Surrogate-model predictions for real and hypothetical materials (not first-principles results)

Q: What does ML-r2SCAN give for Mn₆AuGe (Amm2, no. 38)?
A: The localized surface plasmon resonance quality factor −ε_1/ε_2 at 633 nm is 0.0.